VSnAs8 in P-31c, neutral vacancy on the vanadium sublattice (v_V), V-rich by ML-r2SCAN+rVV10 -> energy of formation 2.7 eV
Cs2Np4FeTe8 in P-1, neutral Te vacancy, Te-rich by ML-r2SCAN+rVV10 -> energy of formation 3.3 eV
Ba2Ni2Zn in R-3m, neutral Zn vacancy, Zn-rich by ML-r2SCAN+rVV10 -> energy of formation 1.4 eV
Pb2Ti3 in R-3m, neutral Pb vacancy, Pb-rich by ML-DFT (r2SCAN) -> energy of formation 2.0 eV
NiRh3Ge4 in P2_1/m, neutral vacancy on the rhodium sublattice (V_Rh), Rh-rich by ML-DFT (r2SCAN) -> energy of formation 1.9 eV
AgBiS2 in P-4m2, neutral Ag vacancy, Ag-rich by ML-r2SCAN+rVV10 -> energy of formation 0.6 eV
TlLaTe4 in P4/nbm, neutral vacancy on the tellurium sublattice (V_Te), Te-rich by ML-r2SCAN+rVV10 -> energy of formation 0.9 eV
Ca2MgZnTe2Se2 in P3m1, neutral vacancy on the tellurium sublattice (V_Te), Te-rich by ML-r2SCAN+rVV10 -> energy of formation 3.3 eV